A fitted model's guesses for known or invented materials (not calculations):

We ran ML-HSE06+SOC on the junction between In0.0625Al0.0625Ga0.875P and Al0.0625Ga0.9375As0.375P0.625, coherently strained to (001)-oriented Al0.875Ga0.125P (remark: this method failed a lab check) and found that its valence band offset E_v(first layer) − E_v(second layer) is -0.27 eV.

When orthorhombic RbSn7O16 (013) (Immm) is calculated with ML-r2SCAN meta-GGA, the work function is 6.38 eV.

When Na on Te's site in NaLaTe2 (P21/m) is calculated with ML-r²SCAN with HSE06 band edges (remark: further charges may be stable), the (+/0) CTL above the VBM is 1.80 eV.

When TiCr2 on AlGaN2(000-1) is calculated with ML-r2SCAN meta-GGA, the interfacial energy is 0.03 J/m2.

We ran ML-r²SCAN with HSE06's shift on amorphous Si–B–Al–O–N (27.3 at.% Si, 4.7 at.% B, 4 at.% Al, 57 at.% O and 7 at.% N) (remark: a learned potential made the glass; this method failed a lab check) and found that its predicted Tauc band gap is 6.42 eV.

When the Mo(111)/single-layer PtS2 contact is calculated with ML-r²SCAN+rVV10, the unrelaxed work of separation W_sep is 4.37 J/m2.

We ran ML-r²SCAN and HSE06 on monoclinic Na2Ni2TeO6 (C2/m) and found that its clamped-ion dielectric permittivity ε(∞) is 3.25.

We ran ML-r2SCAN meta-GGA on orthorhombic LiSi2N3 (100) (Cmc21) (from the bulk band edges) and found that its ionization potential is 6.45 eV.

When a B2 TbMg(110)/rock-salt CdO(100) Schottky contact is calculated with ML-r²SCAN+rVV10 with HSE06 band edges (remark: this method failed a lab check; 4f levels left out), the Schottky barrier to the conduction band is -1.07 eV.

When Pd2B on α-Ga2O3(0001) is calculated with ML-r²SCAN with HSE06 band edges (remark: this method failed a lab check), the Schottky barrier to the conduction band is 1.06 eV.

When tetragonal ordered Mg0.5Zn0.25Cd0.25Se (I-42m) (300 K) is calculated with ML-r²SCAN+rVV10, the κ_L (isotopically pure) is 7.7 W m⁻¹ K⁻¹.

We ran ML-r2SCAN meta-GGA on cubic YRh7 (Fm-3m) and found that its predicted bandgap energy is 0.00 eV.